Machine-learning estimates for possibly hypothetical materials:

## Bi<sub>3</sub>GdO<sub>6</sub> [R-3]
ML-r²SCAN shifted to the HSE06 gap results
direct absorption at 589 nm: 0 per μm

## Sr(AsF6)2 [P1]
ML-r²SCAN+rVV10 shifted to the HSE06 gap results
direct absorption at 589 nm: 0 per μm

## ZnMgF4 [I4/mcm]
ML-r²SCAN shifted to the HSE06 gap results
direct absorption at 589 nm: 0 per μm

## PdFeRbO<sub>4</sub> [P2/m]
ML-r²SCAN+U shifted to the HSE06 gap results
direct absorption at 589 nm: 0 per μm